Estimated by a model fitted to DFT

1. monoclinic HfO2 in P21/c, Mg on Hf's site next to interstitial Cr: ML-estimated HSE06 (remark: shallow levels aren't counted) charge-state transition level (3-/2-) under the CBM 0.21 eV
2. monoclinic ZrO2, pair made of F replacing O and S replacing O: surrogate HSE06 (remark: shallow levels aren't counted) charge-state transition level (+/3+) under the CBM 3.43 eV